README: all listed values are machine-learned estimates of what the stated method would give and should not be cited as calculations or measurements. Some random noise has been added.

ML-estimated r2SCAN puts the segregation energy for Cu at an interstitial site at the Si(001) face beneath a layer of Na (remark: an idealized interface) at about -0.67 eV.
[ML-estimated r2SCAN+rVV10] The relaxed work of separation (cost per unit area of detaching the film, with the impurity on the more favourable face) for A-type sesquioxide-type La2O3(0001) coated with Pd(111), with 13.1 atoms of Cr per square nanometre at the boundary (remark: this method failed a lab check: a work of adhesion's change between two substrates) is about 1.5 J/m2.
Next is an interface between ZrIr2 and Si(001) containing an extra Cu atom between lattice sites (remark: an idealized interface), where ML-estimated r2SCAN puts the segregation energy (minimum dopant energy over interface sites minus its energy within the semiconductor) at -1.5 eV.
Based on ML-estimated r2SCAN+rVV10, the impurity-modified work of separation for the Co(0001)/LaScO3(100) (orthorhombic perovskite structure) boundary decorated with 1.4e15 F atoms per square centimetre (remark: this method failed a lab check: a work of adhesion's change between two substrates) is estimated at 1.0 J/m².
At the ML-estimated r2SCAN+rVV10 level, the separation energy per unit area (after relaxation, impurity kept on the side that minimizes the energy) for a film of Ni(111) on Si3N4(0001) (α-silicon nitride structure) with 5.8 Cl atoms per square nanometre at the interface (remark: this method failed its lab check) is 0.32 J/m2.
Next is Se at a site normally held by Ge at the plane of contact between TiSi and Ge(110) (remark: an idealized interface), where ML-estimated r2SCAN puts the segregation energy (energy change on moving the dopant from inside the semiconductor to its most stable interface site) at -3.0 eV.
For the interstitial trapping energy for an interstitial Ta atom bound to the dopant-decorated vacancy As4V in Ge (Fd-3m) (remark: all defects neutral), the ML-estimated HSE06 value is about 1.6 eV.
When the nearest-neighbour pair of a single Br atom replacing Ge and the In_Si substitutional defect in SiGe, ordered as zinc blende (the real alloy is random) is treated with ML-estimated HSE06, the neutral-pair binding energy (positive when the pair is more stable than its separate neutral parts) is 2.2 eV.
Using ML-estimated r2SCAN, we find that the relaxed separation energy per unit area for Pb(001) on β-YF3-type YF3(001) with 7.7 O atoms per square nanometre trapped beneath the film (remark: not checked against measurements) is 0.84 J/m².
Result for crystalline InGaZnO4, with Ga and Zn ordered in rows with Y on the Ga sublattice sitting right next to an empty O lattice site (remark: all defects neutral), ML-estimated HSE06 level, binding energy: 0.17 eV.
With exchange and correlation described by ML-estimated r2SCAN+rVV10, the film-substrate work of separation (including relaxation, with the impurity remaining on the surface where it is more stable) for the Tl(0001)-on-rhombohedral MoB2-type MoB2(01-12) interface carrying 13.1 atoms/nm² of N (remark: this method has passed no lab check, and failed one on pairs that react) is about 1.2 J/m².
For the pairwise binding energy for the 1NN complex of Zn at an interstitial site with interstitial W in In2O3 (remark: all defects neutral), the ML-estimated HSE06 value is 0.11 eV.
As for S at an interstitial site paired with a single Ni interstitial at nearest-neighbour distance in ZrO2 (P21/c), the pair dissociation energy (energy needed to split the neutral pair into isolated neutral defects) with ML-estimated HSE06 comes out at 3.0 eV.
With ML-estimated HSE06, the neutral-pair binding energy for the nearest-neighbour configuration of Zn at a site normally held by Ge and one Sb atom in place of a host Ge atom in SiGe (F-43m) is about 1.4 eV.
Result for Ni at an interstitial site at the interface of Ge(111) with an overlayer of PdGe (remark: an idealized interface), ML-estimated r2SCAN level, best-site segregation energy: -1.7 eV.
